Surrogate-model predictions

4H-SiC (space group P63mc, hexagonal), defect pair of a Ga-on-Si substitution and a K-on-Si substitution | surrogate HSE06 (remark: shallow levels aren't counted) | ε(2-/3-) − E_v 2.18 eV
monoclinic HfO2, defect pair of a Be-on-Hf substitution and a N-on-O substitution | ML-predicted HSE06 (remark: shallow levels aren't counted) | ε(+/0) − E_v 2.57 eV
anatase (TiO2), defect pair of an interstitial H atom and an interstitial Li atom | ML-HSE06 | E_b (energy released on pairing) for H_{i}^{+} + Li_{i}^{+} -> (H_{i}–Li_{i})^{2+} -0.02 eV
cubic CaF2, defect pair of a Mg-on-Ca substitution and a Ti-on-Ca substitution | ML-estimated HSE06 (remark: shallow levels aren't counted) | ε(+/0) − E_v 6.39 eV
zinc blende InP (space group F-43m, cubic), defect pair of a C-on-P substitution and a F-on-P substitution | ML-HSE06 | E_b (energy released on pairing) for C_{P}^{-} + F_{P}^{0} -> (C_{P}–F_{P})^{-} 0.24 eV
bixbyite In2O3 (space group Ia-3), As on In's site next to interstitial Li | surrogate HSE06 | E_b (energy released on pairing) for As_{In}^{2+} + Li_{i}^{+} -> (As_{In}–Li_{i})^{3+} -0.34 eV
c-Si, defect pair of a substitutional O atom and an interstitial H atom | surrogate HSE06 (remark: shallow levels aren't counted) | E_c − ε(+/0) 0.33 eV
Al2O3 (space group R-3c), C migration by the vacancy mechanism, corundum, on O's site, paired with a vacancy of O, charge +2 | surrogate r²SCAN | migration barrier 2.4 eV